Rough figures, taken from calculations and perturbed at random.

Approximate HSE06 hybrid DFT predicts the binding energy of the complex (S_{C}^× + V_{C}′ → (S_{C}–V_{C})′, isolated defects minus complex) for a sulfur-vacancy complex in carbon (Fd-3m) to be about 9.5 eV.
If you need the binding energy of the complex (N_{O}^••• + Si_{Y}^• → (N_{O}–Si_{Y})^••••, isolated defects minus complex) for a complex of nitrogen at the oxygen position and silicon at the yttrium position in cubic yttrium(III) oxide (Ia-3), approximate r2SCAN meta-GGA gives about 1.2 eV.
Note that the approximate PBE0 binding energy of the complex (Li_{Al}^× + Zn_{Al}^× → (Li_{Al}–Zn_{Al})^×, isolated defects minus complex) for a complex of lithium at the aluminum position and zinc at the aluminum position in aluminum nitride is about 0.0 eV.
Result for a complex of carbon at the sulfur position and carbon at the sulfur position in tungstenite (tungsten disulphide) (P63/mmc), approximate HSE06 hybrid DFT level, binding energy of the complex (Fermi energy at the valence band edge, isolated defects minus complex): 0.6 eV.
For a complex of magnesium at the silicon position and an interstitial fluorine atom in α-quartz silicon dioxide (P3221) (remark: Mg_Si–F_i(-3) may not be converged; Mg_Si–F_i can rearrange into a lower defect; F_i can rearrange into a lower defect), the approximate PBE0 binding energy of the complex (Mg_{Si}′′ + F_{i}′ → (Mg_{Si}–F_{i})′′′, isolated defects minus complex) is -1.36 eV.
For the binding energy of the complex (Fermi level at the host's own trapped hole's level, isolated defects minus complex) for a complex of niobium at the titanium position and a titanium vacancy in antiferrodistortive strontium titanium oxide (remark: sensitive to the host's soft mode; the perfect host can distort, which the reference lacks; the host may rearrange around Nb_Ti–v_Ti(+1); Nb_Ti–v_Ti can rearrange into a lower defect; the host may rearrange around v_Ti(0); v_Ti can rearrange into a lower defect), the approximate HSE06 hybrid DFT value is about -0.24 eV.
For reference, the approximate HSE06 hybrid DFT binding energy of the complex (Sn_{Hf}^× + Sr_{Hf}^× → (Sn_{Hf}–Sr_{Hf})^×, isolated defects minus complex) for Sn on Hf's site next to Sr on Hf's site in monoclinic HfO2 (P21/c) (remark: the host may rearrange around Sn_Hf–Sr_Hf(0); the host may rearrange around Sr_Hf(0)) is about 0.3 eV.
Based on approximate HSE06 hybrid DFT, the binding energy of the complex (C_{Si}^× + In_{Si}′ → (C_{Si}–In_{Si})′, isolated defects minus complex) for C on Si's site next to In on Si's site in diamond cubic Si (Fd-3m) is estimated at 0.8 eV.
The value we adopt for the approximate r2SCAN meta-GGA binding energy of the complex (Mg_{Hf}′′ + H_{i}^• → (Mg_{Hf}–H_{i})′, isolated defects minus complex) of Mg on Hf's site next to interstitial H in monoclinic HfO2 (P21/c) is 1.3 eV.
The predicted binding energy of the complex (Fermi energy at the conduction band edge, isolated defects minus complex) for a complex of cadmium at the gallium position and silicon at the gallium position in gallium(III) phosphide, using approximate HSE06 hybrid DFT, is about 0.4 eV.
With exchange and correlation described by approximate PBE0, the binding energy of the complex (F_{O}^• + Sr_{La}^× → (F_{O}–Sr_{La})^•, isolated defects minus complex) for a complex of fluorine at the oxygen position and strontium at the lanthanum position in rhombohedral lanthanum aluminum oxide (R-3c) is 0.38 eV.
If approximate HSE06 hybrid DFT is used for a complex of sulfur at the oxygen position and zirconium at the hafnium position in baddeleyite-type hafnium dioxide, the resulting binding energy of the complex (Fermi energy at the conduction band edge, isolated defects minus complex) is 0.23 eV.
Property: binding energy of the complex (Fermi energy at mid-gap, isolated defects minus complex); system: Be on Ga's site next to F on N's site in wurtzite GaN (P63mc); approximate HSE06 hybrid DFT value: 1.74 eV.
Within approximate PBE0, the binding energy of the complex (Zr_{Hf}^× + O_{i}^•• → (Zr_{Hf}–O_{i})^••, isolated defects minus complex) for Zr on Hf's site next to interstitial O in HfO2 (Pca21) (remark: the host may rearrange around Zr_Hf–O_i(+2); the host may rearrange around O_i(+2)) comes to about -0.02 eV.
For a system consisting of Al on Si's site next to Mg on Si's site in beta-Si3N4 (P63/m), the approximate HSE06 hybrid DFT binding energy of the complex (Al_{Si}^× + Mg_{Si}^× → (Al_{Si}–Mg_{Si})^×, isolated defects minus complex) is 0.61 eV.
